Surrogate-model predictions

formula & case & theory & E_bind (positive = bound) for As_Sc^{+2} + Mn_i^{+4} -> (As_Sc-Mn_i)^{+6} [eV] \\
\hline
C-type Sc2O3 & As_Sc–Mn_i center & ML-predicted DFT-HSE06 & -1.37 \\